# Output of a DFT surrogate for known or invented materials (not first-principles results)

* TaAl3 on β-Ga2O3(-201): ML-r2SCAN with HSE06 band edges (remark: this method failed a lab check) Φ_Bn -0.4 eV
* ZrIr2 on AlSb(110): ML-r2SCAN with HSE06 band edges (remark: this method failed a lab check) Φ_Bn 0.8 eV
* Ni2Si on 6H-SiC(0001): ML-r2SCAN with HSE06 band edges (remark: this method failed a lab check) Φ_Bn 1.3 eV
* Pd2Ga on diamond(110): ML-r2SCAN with HSE06 band edges (remark: this method failed a lab check) Φ_Bn 4.1 eV